K₃SnCl₅(001) surface (P2₁/c, #14) was studied in ML-r²SCAN, where its ionization energy equals 5.73 eV.

Within ML-r²SCAN, Zn₃Ge₃Te₂O₁₃(111) surface (P1̄, #2) is found to have an ionization energy of 6.79 eV.

C₁₇H₁₅BrO₃(011̄) surface (P1̄, #2) was studied in ML-r2SCAN+rVV10, where its ionization energy equals 5.43 eV.

The (010) surface of Ba2BN2F (P2/c) was studied in ML-r2SCAN+rVV10, where its ionization energy equals 2.78 eV.

Within ML-r2SCAN+rVV10, Bi₂STe₂(001) surface (P4/nmm, #129) is found to have an ionization energy of 5.31 eV.

ε-zinc(II) hydroxide(120) surface was studied in ML-r²SCAN, where its ionization energy equals 6.47 eV.

Within ML-r²SCAN, CaPI(001) surface (P2₁/m, #11) is found to have an ionization energy of 5.07 eV.

The (103) surface of C4H5N5O2 (I4/mmm) was studied in ML-r²SCAN, where its ionization energy equals 6.43 eV.

Within ML-r²SCAN, the (100) surface of Pr2SeO2 (Pnma) (remark: 4f levels left out) is found to have an ionization energy of 4.67 eV.

Within ML-r²SCAN, the (101) surface of LiBaB3S6 (Cc) is found to have an ionization energy of 5.70 eV.

The (100) surface of La2TiO5 (Cmc21) was studied in ML-r²SCAN, where its ionization energy equals 5.36 eV.

Within ML-r2SCAN+rVV10, SrMg₂Al₃B₃O₁₂(11̄1) surface (P1̄, #2) is found to have an ionization energy of 6.28 eV.

Al₁₀C₃N₆(112̄0) surface (R3m, #160) was studied in ML-r²SCAN, where its ionization energy equals 4.33 eV.

Within ML-r²SCAN, a (011) slab of Cs₂ZnI₄ (cesium tetraiodozincate) (P2₁/m, #11) is found to have an ionization energy of 5.73 eV.

Within ML-r²SCAN, Zn₂BAlTe₄(010) surface (Pmn2₁, #31) is found to have an ionization energy of 4.95 eV.

Within ML-r²SCAN, a (101) slab of SiO₂ (silicon dioxide) (I4₁/amd, #141) is found to have an ionization energy of 8.77 eV.